# Neural-network predictions for known or invented materials (not simulated directly)

| crystal | space group | system | theory | remark | result |
|---|---|---|---|---|---|
| Al1 Au3 Ir4 Nb2 Rh1 | P1 | - | ML-r²SCAN | - | elastic stiffness constant C$_{44}$ 87.3 GPa |
| GaAlSeS2 | Cc | - | ML-r²SCAN | - | minimum phonon thermal conductivity 0.683 W/m·K |
| Tl2Al2O3F2 | C2/m | - | ML-r²SCAN shifted to the HSE06 gap | - | limiting efficiency of a 0.5-micrometre-thick solar cell based on the direct absorption spectrum 0.2 % |
| Ba3 Fe2 Ge2 Si1 | I4/mmm | - | ML-r²SCAN | - | reflectance at the dip 36.0 % |
| Br1 Cl2 H12 N3 | Pm | - | ML-r²SCAN | - | ionic dielectric constant 3.55 |
| As3 La4 Sn1 Y2 Zn2 | Cmcm | - | ML-r²SCAN+rVV10 | - | volume per atom 27.2 Å^3/atom |
| Co1 Ni3 | Pm$\bar{3}$m | - | ML-r²SCAN | - | current spin polarisation P 42 % |
| (100)-oriented Al1 N1 S2 Zn2 surface | Cmc2$_1$ | - | ML-r²SCAN | - | position of filled surface states above the valence band edge 0.350 eV |
| ScNbO$_4$ (scandium niobate) | P2/c | - | ML-r²SCAN shifted to the HSE06 gap | - | estimated absorption onset energy minus bandgap 0.148 eV |
| Zr2Al8AgGe2Pd3 | P-3m1 | - | ML-r²SCAN | - | α$_s$ (opaque sample) 44.7 % |
| Au2 Sr2 Zn3 | C2/m | - | ML-r²SCAN | - | imaginary part of the dielectric constant due to interband transitions at 3 eV 6.75 |
| Hf3Bi | P42/n | - | ML-r²SCAN+rVV10 | - | bulk-to-shear modulus ratio 2.33 |
| Ba1 O16 P2 W4 | I$\bar{4}$2m | missing oxygen atom | ML-r²SCAN with HSE06 band edges | further charges may be stable | acceptor level (0/-) below E$_c$ 0.37 eV |
| Ag2 Bi1 O4 Sc1 | P$\bar{3}$m1 | - | ML-r²SCAN | - | electron DOS mass m$_{de}$ 0.73 mₑ |
| Lu$_2$SiO$_5$ (LSO) | P2$_1$/c | oxygen interstitial, growth conditions giving the lowest defect formation energy | ML-r²SCAN with HSE06 band edges | further charges may be stable | ΔE$_f$(q = 0) with the Fermi energy at the VBM 2.57 eV |
| TlAgSnBr4 | I-4 | - | ML-r²SCAN+U+rVV10 | - | electron DOS mass m$_{de}$ 2.23 mₑ |
| Ca2 Cu2 Sb4 Sr3 | P$\bar{3}$m1 | - | ML-r²SCAN+rVV10 shifted to the HSE06 gap | - | birefringence in the long-wavelength limit 0.200 |
| F12 Ga3 Ra1 Rb1 | Cm | - | ML-r²SCAN shifted to the HSE06 gap + SOC | - | birefringence at 589 nm 0.0083 |
| InNi4Ge | Cmmm | - | ML-r²SCAN | - | reflectance at 550 nm 53.4 % |
| Mg8 Ni1 Pt2 | P$\bar{1}$ | - | ML-r²SCAN | - | reflectance at 550 nm 67.2 % |
| Ag1 In5 S4 Te4 | P$\bar{4}$2m | - | ML-r²SCAN+rVV10 and r²SCAN | - | highest longitudinal piezoelectric constant e 0.26 C m⁻² |
| Mg1 Nd1 P1 | P$\bar{6}$2m | - | ML-r²SCAN | - | elastic stiffness constant C$_{44}$ 65.8 GPa |
| ordered MgTe$_{0.25}$Se$_{0.5}$S$_{0.25}$ | P$\bar{4}$m2 | - | ML-r²SCAN+rVV10 | - | energy offset between the first and second valence bands 0.054 eV |
| Cs2 H4 N2 O2 Si1 | P2$_1$/c | - | ML-r²SCAN | - | RI 1.654 |